These calculated values have been blurred a little, so none is exact

{"formula": "beta-gallium sesquioxide", "case": "Mg dopant on a Ga site neighboring a Mg dopant on a Ga site", "xc": "approximate DFT-HSE06", "E_bind ((Mg(Ga)–Mg(Ga)) (q = +1) from Mg(Ga) (q = 0) + Mg(Ga) (q = +1), isolated defects minus complex) [eV]": -0.17}
{"formula": "aluminium arsenide (AlAs)", "case": "vacant As site neighboring a Si dopant on an Al site", "xc": "approximate DFT-HSE06", "remark": "Si_Al–v_As can rearrange into a lower defect", "E_bind ((Si(Al)–Vac(As)) (q = +2) from Si(Al) (q = +1) + Vac(As) (q = +1), isolated defects minus complex) [eV]": -0.1}
{"formula": "hexagonal boron nitride", "case": "interstitial H neighboring B on the N site", "xc": "approximate DFT-HSE06", "E_bind (neutral pair from neutral constituents, isolated defects minus complex) [eV]": 2.81}
{"formula": "alpha-aluminum(III) oxide", "sg": "R-3c", "case": "Ti dopant on an Al site neighboring a F dopant on an O site", "xc": "approximate DFT-HSE06", "E_bind ((F(O)–Ti(Al)) (q = +1) from F(O) (q = +1) + Ti(Al) (q = 0), isolated defects minus complex) [eV]": 0.52}
{"formula": "monoclinic hafnium(IV) oxide", "case": "Sr dopant on a Hf site neighboring a Lu dopant on a Hf site", "xc": "approximate DFT-HSE06", "remark": "the host may rearrange around Lu_Hf–Sr_Hf(-1); the host may rearrange around Sr_Hf(0)", "E_bind ((Lu(Hf)–Sr(Hf)) (q = -1) from Lu(Hf) (q = -1) + Sr(Hf) (q = 0), isolated defects minus complex) [eV]": 0.79}
{"formula": "zinc-blende GaP", "sg": "F-43m", "case": "S on P's site next to interstitial H", "xc": "approximate DFT-HSE06", "E_bind ((S(P)–H(i)) (q = 0) from S(P) (q = +1) + H(i) (q = -1), isolated defects minus complex) [eV]": 1.88}
{"formula": "diamond cubic Si", "sg": "Fd-3m", "case": "Te on Si's site next to interstitial O", "xc": "approximate DFT-HSE06", "E_bind ((Te(Si)–O(i)) (q = 0) from Te(Si) (q = 0) + O(i) (q = 0), isolated defects minus complex) [eV]": 0.57}
{"formula": "low quartz (silicon(IV) oxide)", "case": "S dopant on an O site neighboring a Ge dopant on a Si site", "xc": "approximate DFT-HSE06", "E_bind ((Ge(Si)–S(O)) (q = -1) from Ge(Si) (q = -1) + S(O) (q = 0), isolated defects minus complex) [eV]": 0.62}
{"formula": "gallium mononitride (GaN)", "case": "Li dopant on a Ga site neighboring a Be dopant on a Ga site", "xc": "approximate DFT-HSE06", "remark": "the host may rearrange around Be_Ga–Li_Ga(+1)", "E_bind (Fermi level at the valence band maximum, isolated defects minus complex) [eV]": 1.19}
{"formula": "tetragonal SrTiO3", "sg": "I4/mcm", "case": "Na on Sr's site next to interstitial H", "xc": "approximate DFT-HSE06", "remark": "sensitive to the host's soft mode; the perfect host can distort, which the reference lacks", "E_bind (neutral pair from neutral constituents, isolated defects minus complex) [eV]": 3.02}
{"formula": "aluminium nitride (AlN)", "case": "N self-interstitial neighboring a Sc dopant on an Al site", "xc": "approximate DFT-HSE06", "E_bind (Fermi level at the conduction band minimum, isolated defects minus complex) [eV]": 0.99}
{"formula": "indium gallium zinc oxide (InGaZnO4)", "sg": "P2/m", "case": "O self-interstitial neighboring an Al dopant on a Zn site, ordered alloy", "xc": "approximate DFT-HSE06", "E_bind (Fermi level in the middle of the gap, isolated defects minus complex) [eV]": 0.07}
{"formula": "zinc-blende SiGe", "sg": "F-43m", "case": "Ga on Si's site next to Ga on Si's site, an ordered alloy", "xc": "approximate DFT-HSE06", "E_bind ((Ga(Si)–Ga(Si)) (q = -2) from Ga(Si) (q = -1) + Ga(Si) (q = -1), isolated defects minus complex) [eV]": 0.05}
{"formula": "bixbyite yttrium sesquioxide", "case": "vacant O site neighboring an Al dopant on an Y site", "xc": "approximate DFT-HSE06", "E_bind ((Al(Y)–Vac(O)) (q = +1) from Al(Y) (q = 0) + Vac(O) (q = +1), isolated defects minus complex) [eV]": 0.93}
{"formula": "baddeleyite (zirconium(IV) oxide)", "case": "Hf dopant on a Zr site neighboring a Ge dopant on a Zr site", "xc": "approximate DFT-HSE06", "E_bind (Fermi level at the host's own trapped hole's level, isolated defects minus complex) [eV]": 0.26}
{"formula": "α-quartz GeO2", "sg": "P3121", "case": "N on O's site next to Si on Ge's site", "xc": "approximate DFT-HSE06", "E_bind ((N(O)–Si(Ge)) (q = +1) from N(O) (q = +1) + Si(Ge) (q = 0), isolated defects minus complex) [eV]": -0.3}
{"formula": "cassiterite (tin(IV) oxide)", "case": "In dopant on a Sn site neighboring a Ga dopant on a Sn site", "xc": "approximate DFT-HSE06", "E_bind (Fermi level in the middle of the gap, isolated defects minus complex) [eV]": -0.3}
{"formula": "beta-trisilicon tetranitride", "case": "vacant Si site neighboring a C dopant on a Si site", "xc": "approximate DFT-HSE06", "remark": "C_Si–v_Si can rearrange into a lower defect; v_Si can rearrange into a lower defect", "E_bind ((C(Si)–Vac(Si)) (q = 0) from C(Si) (q = 0) + Vac(Si) (q = 0), isolated defects minus complex) [eV]": 2.36}
{"formula": "magnesium monoxide (MgO)", "case": "vacant O site neighboring a Li dopant on a Mg site", "xc": "approximate DFT-HSE06", "E_bind ((Li(Mg)–Vac(O)) (q = -1) from Li(Mg) (q = -1) + Vac(O) (q = 0), isolated defects minus complex) [eV]": 0.06}
{"formula": "indium monophosphide (InP)", "case": "P on the In site neighboring an O dopant on a P site", "xc": "approximate DFT-HSE06", "E_bind (neutral pair from neutral constituents, isolated defects minus complex) [eV]": 2.05}
{"formula": "zinc monoxide (ZnO)", "case": "vacant Zn site neighboring a Mg dopant on a Zn site", "xc": "approximate DFT-HSE06", "E_bind (Fermi level at the conduction band minimum, isolated defects minus complex) [eV]": -0.35}
{"formula": "4H-carborundum", "case": "vanadium dopant on a Si site neighboring C on the Si site", "xc": "approximate DFT-HSE06", "E_bind (Fermi level in the middle of the gap, isolated defects minus complex) [eV]": -0.18}
{"formula": "germanium (Ge)", "case": "interstitial O neighboring a substitutional Si dopant", "xc": "approximate DFT-HSE06", "E_bind ((Si(Ge)–O(i)) (q = 0) from Si(Ge) (q = 0) + O(i) (q = 0), isolated defects minus complex) [eV]": 1.04}
{"formula": "disilicon dinitride oxide (Si2N2O)", "sg": "Cmc21", "case": "C dopant on a N site neighboring a C dopant on a N site", "xc": "approximate DFT-HSE06", "E_bind ((C(N)–C(N)) (q = -2) from C(N) (q = -1) + C(N) (q = -1), isolated defects minus complex) [eV]": -1.44}
{"formula": "zircon-type hafnium(IV) silicate", "case": "vacant Si site neighboring a P dopant on a Si site", "xc": "approximate DFT-HSE06", "remark": "P_Si–v_Si(-5) has rearranged away from the named sites; P_Si–v_Si(-5) may not be converged; P_Si–v_Si can rearrange into a lower defect; v_Si(-4) may not be converged; v_Si can rearrange into a lower defect", "E_bind ((P(Si)–Vac(Si)) (q = -5) from P(Si) (q = -1) + Vac(Si) (q = -4), isolated defects minus complex) [eV]": -0.74}
{"formula": "CaF2", "sg": "Fm-3m", "case": "La on Ca's site next to a vacancy of F", "xc": "approximate DFT-HSE06", "E_bind ((La(Ca)–Vac(F)) (q = 0) from La(Ca) (q = +1) + Vac(F) (q = -1), isolated defects minus complex) [eV]": 0.71}
{"formula": "hafnium zirconate (HfZrO4)", "sg": "Pc", "case": "Ta dopant on a Hf site neighboring a N dopant on an O site, ordered alloy", "xc": "approximate DFT-HSE06", "remark": "the host may rearrange around N_O–Ta_Hf(+6); N_O–Ta_Hf(+6) may not be converged; the host may rearrange around N_O(+5); N_O(+5) may not be converged", "E_bind ((N(O)–Ta(Hf)) (q = +6) from N(O) (q = +5) + Ta(Hf) (q = +1), isolated defects minus complex) [eV]": -0.58}
{"formula": "c-diindium trioxide", "case": "Si dopant on an In site neighboring a C dopant on an O site", "xc": "approximate DFT-HSE06", "remark": "C_O–Si_In(+4) has rearranged away from the named sites; the host may rearrange around C_O(+4)", "E_bind ((C(O)–Si(In)) (q = +4) from C(O) (q = +4) + Si(In) (q = +1) + e⁻, isolated defects minus complex) [eV]": 1.4}
{"formula": "red copper oxide (Cu2O)", "sg": "Pn-3m", "case": "vacant O site neighboring a Mg dopant on a Cu site", "xc": "approximate DFT-HSE06", "remark": "the host may rearrange around Mg_Cu(-1)", "E_bind ((Mg(Cu)–Vac(O)) (q = -1) from Mg(Cu) (q = -1) + Vac(O) (q = 0), isolated defects minus complex) [eV]": 0.77}
{"formula": "hexagonal La2O3", "sg": "P-3m1", "case": "Si on La's site next to interstitial H", "xc": "approximate DFT-HSE06", "E_bind ((Si(La)–H(i)) (q = +2) from Si(La) (q = +1) + H(i) (q = +1), isolated defects minus complex) [eV]": 0.52}
{"formula": "zinc-blende GaSb", "sg": "F-43m", "case": "vacancy of Ga next to interstitial H", "xc": "approximate DFT-HSE06", "E_bind (neutral pair from neutral constituents, isolated defects minus complex) [eV]": 1.04}